Crystal & Symmetry & Case & Theory & Result \\
\hline
LaZr2Rh2NiSb3 & Imm2 & - & ML-r2SCAN & directionally averaged lattice thermal conductivity κ$_l$ at 300 K for a monoisotopic composition (Peierls–Boltzmann equation, r2SCAN) 6.1 W/(m K) \\
ordered LiBr$_{0.2}$Cl$_{0.8}$ & R$\bar{3}$m & at 300 K & ML-r2SCAN+rVV10 & isotopically pure κ$_{ph}$ 2.07 W/(m K) \\